Approximate values from a learned model (not calculations):

We ran ML-r2SCAN+rVV10 on tantalum dioxide (100) (P42/mnm)/calcium fluoride (111) (Fm-3m) (remark: this method failed a lab check) and found that its work of separation per unit area is 1.06 J/m².